Estimates for ideal, clean interfaces

When Cu(110)/BeF2(10-10) is calculated with estimated r2SCAN+rVV10 (remark: this method failed a lab check: work of separation), the work of separation is 0.6 J/m².
We ran estimated r2SCAN+rVV10 on Mo(110)/TiTc(110) and found that its work of separation is 6.4 J/m².
We ran estimated r2SCAN+rVV10 on Y2BiO2(001)/CuBr(110) (remark: this method failed a lab check: work of separation) and found that its work of separation is 1.6 J/m².
We ran estimated r2SCAN+rVV10 on P63/mmc Ti2InN(0001) on P21/m ZrTe3(001) and found that its work of separation is 2.4 J/m².
We ran estimated r2SCAN+rVV10 on Te(10-10)/K2Se3(100) and found that its work of separation is 0.3 J/m².
We ran estimated r2SCAN+rVV10 on FeCo(110)/MgV2O6(001) (remark: this method failed a lab check: work of separation) and found that its work of separation is 1.7 J/m².
When MgSb2O6(001)/PbBrF(001) is calculated with estimated r2SCAN+rVV10, the work of separation is 0.4 J/m².
When Be(0001)/SrMoO4(001) is calculated with estimated r2SCAN+rVV10 (remark: this method failed a lab check: work of separation), the work of separation is 0.5 J/m².
When Pm-3m YbHg(110) on I4/mcm Nb5Si3(101) is calculated with estimated r2SCAN+rVV10, the work of separation is 2.5 J/m².
We ran estimated r2SCAN+rVV10 on Cs(110)/La2Hf2O7(110) (remark: this method failed a lab check: work of separation) and found that its work of separation is 0.4 J/m².
We ran estimated r2SCAN+rVV10 on I41md NbAs(001) on Im-3m W(100) and found that its work of separation is 4.8 J/m².
We ran estimated r2SCAN+rVV10 on Nb(100)/ZrSi(010) and found that its work of separation is 3.5 J/m².